Crystal & Symmetry & System & Functional & Result \\
\hline
Sr2ScZrO6 & Fm-3m & - & ML-r2SCAN meta-GGA & estimated VBM–CBM gap 0.00 eV \\
Ti$_6$Cu$_5$O & C2/m & O hopping between interstitial positions, path: the easiest & ML-r²SCAN on a learned potential's paths & migration barrier 1.49 eV \\